Machine-learning estimates, not calculations

{"formula": "silicon", "case": "Ag substituting for Si paired with the Zn-on-Si substitution at nearest-neighbour distance", "xc": "ML-estimated HSE06", "remark": "shallow levels aren't counted", "0/-1 ionization level above the VBM [eV]": 0.42}
{"formula": "beta-Si3N4", "case": "Sn on Si's site next to interstitial Na", "xc": "estimated HSE06", "fixed-charge binding energy for Sn_Si(-2) + Na_i(+1) → Sn_Si–Na_i(-1) [eV]": 1.85}
{"formula": "anatase (TiO2)", "case": "Nb_Ti-Re_Ti complex", "xc": "estimated HSE06", "association energy for Nb_Ti(+1) + Re_Ti(+3) → Nb_Ti–Re_Ti(+4) [eV]": -0.22}
{"formula": "monoclinic HfO2", "sg": "P21/c", "case": "first-neighbour pair formed by the H_i defect and one Zr atom in place of a host Hf atom", "xc": "surrogate HSE06", "binding energy evaluated at the host's own trapped hole's level [eV]": 0.01}
{"formula": "4H-SiC", "sg": "P63mc", "case": "Ag_C-Ga_C pair", "xc": "ML-HSE06", "binding energy (attraction positive) for Ag_C(0) + Ga_C(-1) → Ag_C–Ga_C(-1) [eV]": 0.88}
{"formula": "germanium", "case": "C on Ge's site next to interstitial Na", "xc": "ML-estimated HSE06", "binding energy evaluated at the conduction band's bottom [eV]": -0.13}
{"formula": "BN", "sg": "P63/mmc", "case": "Cr migration by the interstitial mechanism, hexagonal, charge 0", "xc": "ML-r2SCAN", "long-range migration barrier [eV]": 0.28}
{"formula": "wurtzite AlN", "case": "arsenic replacing a nitrogen atom next to a Ga_Al substitution", "xc": "estimated HSE06", "fixed-charge binding energy (q = +2) [eV]": 0.29}
{"formula": "rutile GeO2", "case": "Be at a site normally held by Ge as a nearest neighbour of one Hf atom in place of a host Ge atom", "xc": "ML-HSE06", "remark": "shallow levels aren't counted", "+1/0 thermodynamic level (from VBM) [eV]": 0.25}
{"formula": "diamond", "case": "nearest-neighbour configuration of a single H interstitial and Ni at an interstitial site", "xc": "ML-HSE06", "remark": "shallow levels aren't counted", "E_C − ε(+1/0) [eV]": 3.27}
{"formula": "α-Al2O3", "case": "substitutional Sn on the Al site next to a single Al vacancy", "xc": "ML-estimated HSE06", "charge-conserving binding energy for Sn_Al(+1) + v_Al(0) → Sn_Al–v_Al(+1) [eV]": 0.79}
{"formula": "3C-GaP", "case": "Zr on the Ga sublattice in the first coordination shell of the O-on-P substitution", "xc": "estimated HSE06", "binding energy of the complex formed via O_P(+1) + Zr_Ga(+1) → O_P–Zr_Ga(+2) [eV]": 0.16}
{"formula": "Sc2O3", "sg": "Ia-3", "case": "Be migration by the vacancy mechanism, bixbyite, on Sc's site, paired with a vacancy of Sc, charge -4", "xc": "estimated HSE06", "migration barrier [eV]": 2.13}
{"formula": "ZnSe", "sg": "F-43m", "case": "vacancy-mediated Hf_Zn (V_Zn partner) with charge 0, zinc-blende", "xc": "surrogate r2SCAN", "migration energy [eV]": 1.6}
{"formula": "TiSi2", "case": "vacancy-mediated Re_Si (V_Si partner), C54", "xc": "estimated r2SCAN", "activation energy for migration [eV]": 1.72}
{"formula": "zinc-blende ZnS", "sg": "F-43m", "case": "Na_Zn-Ti_Zn pair", "xc": "ML-HSE06", "remark": "shallow levels aren't counted", "ε(+1/0) above the valence band maximum [eV]": 1.81}
{"formula": "wurtzite GaN", "case": "Sr at a site normally held by Ga in the first coordination shell of substitutional Al on the Ga site", "xc": "ML-estimated HSE06", "binding energy (positive if they attract) (Al_Ga(0) + Sr_Ga(-1) → Al_Ga–Sr_Ga(-1)) [eV]": 0.08}
{"formula": "wurtzite ZnO", "case": "vacancy of O next to interstitial Mn", "xc": "ML-predicted HSE06", "stabilization energy of the pair in v_O(+2) + Mn_i(+1) → v_O–Mn_i(+3) [eV]": -0.07}
{"formula": "zinc-blende Si0.5Ge0.5", "case": "complex of a vanadium atom occupying a Ge lattice site and a Ga atom occupying a Si lattice site, ordered alloy", "xc": "ML-predicted HSE06", "remark": "shallow levels aren't counted", "charge-state transition level (0/-2) referenced to the VBM [eV]": 0.95}
{"formula": "MgO", "sg": "Fm-3m", "case": "interstitial Mn directly beside one Te atom in place of a host O atom", "xc": "ML-estimated HSE06", "remark": "shallow levels aren't counted", "E(+2/+1) − E_VBM [eV]": 3.14}
{"formula": "bulk 2H-MoS2", "case": "nearest-neighbor pair of In at a Mo site and Al on the Mo site", "xc": "ML-predicted HSE06", "remark": "shallow levels aren't counted", "ε(-3/-4) above the valence band maximum [eV]": 1.25}
{"formula": "monoclinic ZrO2", "case": "N_i defect immediately neighbouring Mg at a site normally held by Zr", "xc": "estimated HSE06", "binding energy (positive if they attract) (Fermi level at the host's own trapped hole's level) [eV]": 1.33}
{"formula": "2H-WSe2", "sg": "P63/mmc", "case": "B_W-Na_i complex", "xc": "surrogate HSE06", "remark": "shallow levels aren't counted", "depth of the -1/-2 level below the CBM [eV]": 0.7}
{"formula": "SnO", "case": "diffusing Hf interstitials with charge +2, tetragonal", "xc": "ML-predicted HSE06", "migration energy [eV]": 1.46}